Estimates, from a fitted model

# ML-estimated forbidden gap [electronvolts]; ML-estimated high-frequency relative permittivity; ML-estimated thermal conductivity [W m⁻¹ K⁻¹]; ML-estimated Debye temperature θ_D [kelvins]; ML-estimated mean atomic volume [Å³]
RuAs1.95Ge0.05: 0.8 19.2 11.9 460 16.59
CrGeTe2.96S0.04: 0.38 13.2 1.59 200 27.3
Tl0.81In0.9Sn0.19Se2: 1.6 8.3 0.403 150 28.2
In0.7P0.5Ga0.5As0.3: 1.0 12.0 2.95 270 23.8
NaTa3S8: 1.2 9.1 2.02 210 21.0
Ag3AsSe0.75S2.25: 1.9 7.6 0.251 140 21.5
EuWO3.95Se0.05: 2.2 4.09 2.72 290 14.58
Tl4Cd(GeSe3)2: 1.5 8.7 0.346 130 27.9
Ca2C(NBr)2: 5.1 3.22 3.03 250 21.1
Ba0.1Sr0.9SnO3: 4.2 3.85 3.52 510 13.21
Mg0.2Cu0.8Bi2O4: 1.8 5.7 1.77 250 14.78
Cs2SnBr2.07Cl3.93: 3.8 2.91 0.62 120 32.6
LiSiTe6: 1.1 11.5 0.68 160 31.1
CdH4Ba3SN3Br: 2.6 3.96 1.36 210 19.03
Li3Sm0.97Ho0.03Sb2: 0.50 11.5 1.90 290 21.6
SmDy2ErAg2Te7: 0.9 9.7 0.61 180 29.8
Si0.9Al0.1C: 2.7 6.6 109 1000 10.55
CuGa0.88In0.12Te2: 1.3 9.7 4.34 220 27.2
K2Cd3Sn2S8: 2.5 4.68 1.02 190 27.0
Li3P2Ga: 2.2 7.4 6.1 500 16.35
Ba0.2Sr4.8Ta4O15: 4.4 4.11 1.64 380 13.47
HoGa0.25Al2.75C3: 1.3 9.3 7.2 640 12.54
Cu1.95ZnGe0.2775Ti0.0925Si0.64Se4: 1.7 7.8 1.61 270 21.5
Pb0.8Sr0.2Se: 0.69 16.7 0.95 180 29.1